# Estimates from a network trained on simulations for known or invented materials (not first-principles results)

In<sub>0.25</sub>Ga<sub>0.75</sub>As<sub>0.125</sub>P<sub>0.875</sub>/AlP heterojunction grown on Ge(110); ML-HSE06 + SOC (remark: this method failed a lab check); conduction band offset ΔE<sub>c</sub> (positive if lower in the first layer) -0.35 eV
ZnSe/In0.25Ga0.75P on GaAs(001); ML-HSE06 + SOC (remark: this method failed a lab check); conduction band offset ΔE<sub>c</sub> (positive if lower in the first layer) 0.14 eV
Zn<sub>0.625</sub>Mg<sub>0.375</sub>S<sub>0.5625</sub>Se<sub>0.4375</sub>/GaAs<sub>0.875</sub>Sb<sub>0.125</sub> heterojunction grown on GaAs(001); ML-HSE06 + SOC (remark: this method failed a lab check); conduction band offset ΔE<sub>c</sub> (positive if lower in the first layer) -0.27 eV
Si0.75Ge0.25/Si0.875Ge0.0625Sn0.0625 on Si0.25Ge0.75(001); ML-HSE06 + SOC (remark: this method failed a lab check); conduction band offset ΔE<sub>c</sub> (positive if lower in the first layer) -0.01 eV